compound, space group, system, functional, lattice thermal conductivity κl in the c direction [W m⁻¹ K⁻¹]
FeVO₄, No. 14, calculated at 300 K, ML-r2SCAN+U, 4
HfTi3Sn6O20, Cmmm, at 300 K, ML-r2SCAN, 16
Zn₈O₇, No. 10, calculated at 300 K, ML-r2SCAN, 2.8
PbIrS, P21/c, at 300 K, ML-r2SCAN, 8